Neural-network predictions for real and hypothetical materials:

Task: estimate the ML-r2SCAN meta-GGA result for the hexagonal Ti4ZnN2S(10-12) surface (P-6m2).
Answer: E_surf 1.7 J m⁻²

Q: What does ML-r2SCAN meta-GGA give for the monoclinic Pt2RuLa6(011) surface (P21/c)?
A: The E_surf is 0.7 J m⁻².

Task: estimate the ML-r2SCAN+rVV10 result for the orthorhombic La4TeO2(001) surface (I222).
Answer: E_surf 0.8 J m⁻²

Q: What does ML-r2SCAN meta-GGA give for the (11-20) surface of Mg3Rh4Ta (R-3m)?
A: The E_surf is 1.9 J m⁻².

Q: What does ML-r2SCAN meta-GGA give for the tetragonal Al4MnN5(312) surface (I-4)?
A: The E_surf is 2.2 J m⁻².

Task: estimate the ML-r2SCAN meta-GGA result for the (001) surface of TiLuCo2C2 (P-4m2).
Answer: E_surf 2.2 J m⁻²

Q: What does ML-r2SCAN meta-GGA give for the orthorhombic Y2RaF8(011) surface (I222)?
A: The E_surf is 0.6 J m⁻².

Q: What does ML-r2SCAN+rVV10 give for the monoclinic GaHF4(10-1) surface (C2/c)?
A: The E_surf is 0.6 J m⁻².